Within ML-r2SCAN+U, NaMnAlF6 (P-31c) is found to have a mean electron mass of 0.6 m_e.
Within ML-HSE06, the BPO4 (001) surface (C2221) (from the bulk band edges) is found to have an ionization energy of 11.0 eV.
Fd-3m Gd2Ti2O7(110) on Imma Zn2SnO4(010) [spinel (110)] was studied in ML-r2SCAN+rVV10 with HSE06 band edges (remark: 4f levels left out), where its valence offset (film less substrate) equals -0.9 eV.
Substitutional lanthanum on the yttrium site (La(Y)) in SrYF5 (C2/c) was studied in ML-r2SCAN with HSE06 band edges (remark: further charges may be stable), where its transition level above valence band (0/-1) equals 8.8 eV.
ordered Sc7Ti3.5Zr6.5P15 (Pm) was studied in ML-r2SCAN, where its shear modulus equals 82 GPa.
Ba8Pd5 (R-3m) was studied in ML-r2SCAN, where its bulk modulus equals 19 GPa.
Within ML-r2SCAN+rVV10, glassy Se97Si3 (remark: a learned potential made the glass) is found to have a Young's modulus of 11 GPa.
glassy Te45Sb44Ge11 was studied in ML-r2SCAN+rVV10 (remark: a learned potential made the glass), where its formation energy equals 0.0 eV/atom.